Predictions of a model fitted to DFT for known or invented materials:

With ML-hybrid DFT (HSE06), we obtain for V_Te in Lu2O2Te (I4/mmm, tetragonal) (remark: further charges may be stable) a transition level ε(+/0) measured from the VBM of 1.42 eV.
Calculations on F_Te in Ba2SrTeO6 (P6_3/m, hexagonal) with ML-DD-RSH-CAM (remark: further charges may be stable) yield a transition level ε(+/0) measured from the VBM of 2.67 eV.
Calculations on H_i in SrHfN2 (R-3m, rhombohedral) with ML-DD-RSH-CAM (remark: further charges may be stable) yield a transition level ε(+/0) measured from the VBM of 1.27 eV.
With ML-DD-RSH-CAM, we obtain for V_Se in CaMnSe2 (P-3m1, trigonal) (remark: further charges may be stable) a transition level ε(+/0) measured from the VBM of 1.87 eV.
With ML-hybrid DFT (HSE06), we obtain for Ni_i in KNiF3 (P6_3/mmc, hexagonal) (remark: further charges may be stable) a transition level ε(+/0) measured from the VBM of 4.08 eV.
Calculations on O on P's site in AgGePS (Pca21) with ML-hybrid DFT (HSE06) (remark: further charges may be stable) yield a transition level ε(+/0) measured from the VBM of 0.72 eV.
Calculations on Sc vacancy in GdCu2ScO2Se2 (P4mm) with ML-hybrid DFT (HSE06) (remark: further charges may be stable) yield a transition level ε(+/0) measured from the VBM of 0.04 eV.
With ML-hybrid DFT (HSE06), we obtain for Sb_S in SbAsS4 (P-1, triclinic) (remark: further charges may be stable) a transition level ε(+/0) measured from the VBM of 1.11 eV.
With ML-r2SCAN with HSE06 band edges, we obtain for Pm on Zn's site in MgZn3Se4 (I-42m) (remark: further charges may be stable; 4f levels left out) a transition level ε(+/0) measured from the VBM of 2.66 eV.
Calculations on Sr_In in ordered In0.25Ga0.75N (Cm, monoclinic) with ML-hybrid DFT (HSE06) (remark: further charges may be stable) yield a transition level ε(+/0) measured from the VBM of 0.32 eV.
With ML-r2SCAN with HSE06 band edges, we obtain for V_Sb in IrSbSe (P2_13, cubic) (remark: further charges may be stable) a transition level ε(+/0) measured from the VBM of 0.72 eV.
With ML-r2SCAN with HSE06 band edges, we obtain for Sb_Sn in Ga4SnO7 (Pmn2_1, orthorhombic) (remark: further charges may be stable) a transition level ε(+/0) measured from the VBM of 2.86 eV.